These calculated values have been blurred a little, so none is exact

Compound  Symmetry  System  Functional  Remark  (2-/3-) thermodynamic transition level above the valence band edge [eV]
monoclinic HfO2  P21/c  Al on Hf's site next to a vacancy of O  approximate hybrid DFT (HSE06)  at or just beyond a band edge in HSE06  5.93